A fitted model's guesses for possibly hypothetical materials.

RbPbCl3 (Pnma) by ML-r2SCAN+rVV10 shifted to the HSE06 gap -> predicted onset above band gap 0.11 eV
tetragonal Be2SnO4 (P4122, No. 91) by ML-r2SCAN shifted to the HSE06 gap -> predicted onset above band gap 0.17 eV
monoclinic Ga2ScCl8 (Cm, No. 8) by ML-r2SCAN+U+rVV10 shifted to the HSE06 gap -> predicted onset above band gap 0.07 eV
monoclinic Rb2ZrCl2F4 (C2/m, No. 12) by ML-r2SCAN+rVV10 shifted to the HSE06 gap -> predicted onset above band gap 0.09 eV